Calculated results with some random noise added

crystal & symmetry & case & method & remark & result \\
\hline
monoclinic HfO2 & P21/c & substitutional fluorine on the oxygen sublattice next to a vacancy on the hafnium site & approximate HSE06 & the host may rearrange around F_O–v_Hf(+2); a lower state of F_O–v_Hf(+2) may be missing; v_Hf(+1) can rearrange into a lower defect; the host may rearrange around v_Hf(+1); a lower state of v_Hf(+1) may be missing & binding energy of the +2 complex -0.31 eV \\
zinc-blende GaAs & - & vacancy-mediated Hf_Ga (V_Ga partner) carrying total charge -2 & approximate r2SCAN & - & rate-limiting migration barrier (in all three dimensions) 1.62 eV \\
low quartz (SiO2) & - & S occupying one O site adjacent to Al substituting for Si & approximate HSE06 & Al_Si–S_O(+3) may not be converged; S_O(+2) may not be converged; the host may rearrange around S_O(+2) & binding energy (positive if they attract) (Al_Si(+1) + S_O(+2) → Al_Si–S_O(+3)) 3.88 eV \\
4H-SiC & - & first-neighbour pair formed by the C vacancy and one P atom in place of a host C atom & approximate HSE06 & - & location of ε(+3/+2) above the valence band edge 1.04 eV \\
diamond-cubic Ge & Fd-3m & In on the Ge sublattice immediately neighbouring a single Ge vacancy & approximate HSE06 & - & binding energy, neutral complex from neutral partners 1.3 eV \\
wurtzite AlN & P63mc & beryllium at an aluminum site next to the aluminum vacancy & approximate HSE06 & Be_Al–v_Al(-4) may not be converged; Be_Al–v_Al can rearrange into a lower defect & E(-3/-4) − E_VBM 3.66 eV \\
θ-Al2O3 & - & F on O's site next to N on O's site & approximate HSE06 & - & binding energy (positive if they attract) (F_O(-1) + N_O(-1) → F_O–N_O(-2)) 0.28 eV \\
WS2 & P63/mmc & N migration by the vacancy mechanism, bulk 2H, on S's site, paired with a vacancy of S, charge +1 & approximate r2SCAN & - & kinetic barrier to long-range diffusion (within the (0 0 1) plane) 3.9 eV \\
bulk 2H-MoS2 & - & vacancy of Mo next to interstitial H & approximate HSE06 & - & binding energy evaluated at mid-gap 2.42 eV \\
bixbyite In2O3 & - & nearest-neighbor pair of a Si_In substitution and a Ge_In substitution & approximate HSE06 & - & binding energy with pair and constituents neutral 0.52 eV \\
rutile TiO2 & P42/mnm & H at an interstitial site in the first coordination shell of the V_Ti defect & approximate HSE06 & sensitive to the host's soft mode; the host may rearrange around v_Ti–H_i(+1); the host may rearrange around v_Ti(0) & binding energy (positive if they attract) (v_Ti(0) + H_i(+1) → v_Ti–H_i(+1)) 0.33 eV \\
β-Ga2O3 & - & Ga monovacancy and Zn on the Ga sublattice side by side & approximate HSE06 & Zn_Ga–v_Ga(-3) may not be converged; Zn_Ga–v_Ga can rearrange into a lower defect & (0/-3) level measured from the valence band maximum 1.99 eV \\
rock-salt MgO & - & vacancy left by a missing Mg atom immediately neighbouring a vacant Mg site & approximate HSE06 & v_Mg–v_Mg(0) can rearrange into a lower defect; the host may rearrange around v_Mg–v_Mg(0) & energy of the 0/-2 transition below the conduction band bottom 5.44 eV \\
SnO2 & - & -2 state of the W_Sn–V_Sn complex, rutile & approximate r2SCAN & - & migration barrier (along [0 0 1]) 3.86 eV \\
Hf0.5Zr0.5O2 in hafnia's polar orthorhombic form, with Hf and Zr in alternate (001) planes & - & single Ga atom replacing Hf next to Mg substituting for Hf & approximate HSE06 & the host may rearrange around Ga_Hf–Mg_Hf(+2); the host may rearrange around Ga_Hf–Mg_Hf(+1) & E_C − ε(+2/+1) 4.65 eV \\
GaSb & - & +3 state of interstitial La, zinc-blende & approximate HSE06 & - & rate-limiting migration barrier (in all three dimensions) 1.98 eV \\
antiferrodistortive SrTiO3 & - & Al_Ti substitution paired with a missing O atom & approximate HSE06 & sensitive to the host's soft mode; the perfect host can distort, which the reference lacks & transition level above valence band (+2/+1) 0.64 eV \\
silicon & - & Te_Si substitution beside substitutional Ge on the Si sublattice & approximate HSE06 & - & transition level below conduction band (+1/0) 0.09 eV \\
zinc-blende GaP & - & Cd on Ga's site next to a vacancy of Ga & approximate HSE06 & Cd_Ga–v_Ga(0) can rearrange into a lower defect; the host may rearrange around Cd_Ga–v_Ga(0); Cd_Ga–v_Ga can rearrange into a lower defect & transition level above valence band (0/-2) 1.38 eV \\
LiTaO3 & R3c & interstitial In, q = +3, rhombohedral & approximate r2SCAN & - & migration energy (within the (0 0 1) plane) 4.13 eV \\
Y2O3 & Ia-3 & Al substituting Y and migrating via a Y vacancy in the -3 charge state, bixbyite & approximate r2SCAN & - & migration barrier (in all three dimensions) 2.49 eV \\
hafnon, HfSiO4 & - & Ti on Hf's site next to a vacancy of O & approximate HSE06 & - & binding energy of the complex formed via Ti_Hf(0) + v_O(+2) → Ti_Hf–v_O(+2) 0.2 eV \\
quartz-type GeO2 & - & Li in interstitial configuration with charge +1 & approximate r2SCAN & - & migration barrier (along [0 0 1]) 0.09 eV \\
β-Si3N4 & - & one Ti atom in place of a host Si atom in the first coordination shell of the C_N substitutional defect & approximate HSE06 & - & binding energy (Fermi level at the valence band's top) -0.13 eV \\
hexagonal La2O3 & - & N on O's site next to Zr on La's site & approximate HSE06 & - & binding energy of the pair in charge state 0 0.36 eV \\
wurtzite GaN & - & nearest-neighbor pair of a missing Ga atom and P in place of one N atom & approximate HSE06 & P_N–v_Ga can rearrange into a lower defect & ε(-1/-2) measured down from the conduction band edge 0.62 eV \\
zinc-blende CdTe & - & nearest-neighbour configuration of substitutional As on the Te site and a single Ag atom replacing Cd & approximate HSE06 & the host may rearrange around As_Te(+1) & binding energy associated with Ag_Cd(0) + As_Te(+1) + h⁺ → Ag_Cd–As_Te(+2) 0.94 eV \\
zircon (ZrSiO4) & - & single F atom replacing O as a nearest neighbour of a single Zr vacancy & approximate HSE06 & the host may rearrange around F_O–v_Zr(+2); a lower state of F_O–v_Zr(+2) may be missing; the host may rearrange around v_Zr(+1); a lower state of v_Zr(+1) may be missing & binding energy (positive if they attract) (F_O(+1) + v_Zr(+1) → F_O–v_Zr(+2)) 1.28 eV \\
monoclinic ZrO2 & - & N on O's site next to Sc on Zr's site & approximate HSE06 & the host may rearrange around N_O–Sc_Zr(+3) & +3/+2 thermodynamic level (from VBM) 1.06 eV \\
WSe2 & - & 0 state of diffusing Ru interstitials, bulk 2H, unpaired electrons: 2 & approximate r2SCAN & - & migration enthalpy (within the (0 0 1) plane) 0.89 eV \\
cubic Sc2O3 & - & substitutional N on the O site next to the V_O defect & approximate HSE06 & at or just beyond a band edge in HSE06 & ε(-1/-2) − E_V 5.83 eV \\
diamond & - & V_C-V_C pair & approximate HSE06 & - & thermodynamic charge transition level (-1/-2) from the valence band 2.68 eV \\